Surrogate-model predictions

LaRu2 (100) on top of SrRuO3 (010) was studied in estimated r²SCAN+rVV10, where its work of separation per unit area equals 4.1 J m⁻².
Within estimated r²SCAN+rVV10, CuAu3 (100) on top of MoB2 (10-14) is found to have a work of separation per unit area of 3 J m⁻².
Within estimated r²SCAN+rVV10, Hf5Te4 (100) on top of Ba3SiO5 (110) (remark: this method failed a lab check: work of separation) is found to have a work of separation per unit area of 1.1 J m⁻².
Within estimated r²SCAN+rVV10, MgPd (100) on top of Bi2OS2 (001) (remark: this method failed a lab check: work of separation) is found to have a work of separation per unit area of 1.2 J m⁻².